Every entry in this file is a machine-learned estimate of what the listed functional would return, not a calculated or measured result. Some random noise has been added.

When Zn at an interstitial site as a nearest neighbour of P substituting for O in SrTiO3 is treated with ML-predicted HSE06, the pair binding energy (energy of the isolated neutral defects minus that of the neutral pair) is 3.5 eV.
We report the ML-predicted HSE06 binding energy (cost of moving the two defects far apart, all species neutral) for substitutional Sr on the Zn site immediately neighbouring one H atom in place of a host Se atom in ZnSe as about 1.36 eV.
For a system consisting of a monovacancy with two As and one Si substituted in its first shell in Ge, the ML-predicted HSE06 total complex binding energy (summed formation energies of the neutral constituents minus that of the neutral cluster) is 3.2 eV.
With the ML-predicted HSE06 functional, the neutral binding energy (referenced to the two isolated neutral defects, positive if pairing is favoured) for Be substituting for Si as a nearest neighbour of one W atom in an interstitial position in SiGe, ordered as zinc blende (the real alloy is random) works out to about 2.45 eV.
The ML-predicted r2SCAN prediction for the work of adhesion (energy per area to part the interface into relaxed surfaces, leaving the impurity where the energy is lower) of Zn(0001)/NbB(111) (CrB structure) with Cl at a coverage of 0.29 ML between film and substrate (remark: not checked against measurements) is 0.2 J/m².
For the segregation energy (energy change on moving the dopant from inside the semiconductor to its most stable interface site) for interstitial F in the interfacial region of PtAl2 (relaxed from COD 9009032)/Si(110) (remark: an idealized interface), the ML-predicted r2SCAN value is about -2.1 eV.
ML-predicted r2SCAN dopant segregation energy for substitutional P on the Si site at the Si(110) face beneath a layer of Re (remark: an idealized interface): -0.8 eV.
